Values estimated by a neural network:

CaPtN2 [#141] by ML-r²SCAN shifted to the HSE06 gap with spin–orbit coupling -> efficiency of an ideal solar cell 0.5 μm thick by direct absorption 23.0 %